Approximate values: calculated results with some random noise added.

The approximate r2SCAN+rVV10 with HSE06 band edges value of the p-type Schottky barrier for a C2/m Ni3Sn4(100) contact to Cmcm Ta3N5(001) (remark: this method failed a lab check: a barrier's change between two metals on one substrate) is 2.28 eV.
The approximate PBE0 result for the (0/-) acceptor level above the valence band of titanium at the aluminum position in wurtzite aluminium nitride (P63mc, #186) is about 5.57 eV.
Our approximate r²SCAN estimate of the E_m (3D, upper bound) for argon diffusing interstitially in trigonal La2O3 (lanthanum sesquioxide) (P-3m1, #164, hexagonal, q=0) is about 2.33 eV.
The conduction-band offset (top layer minus the bottom layer) that approximate r2SCAN+rVV10 with HSE06 band edges assigns to MoS2 on ZrS3 is 0.44 eV.
If approximate r2SCAN with hybrid band edges is used for the Al0.9Lu0.1O1.5/GaN interface (remark: a learned potential made the glass), the resulting hole injection barrier is 1.85 eV.
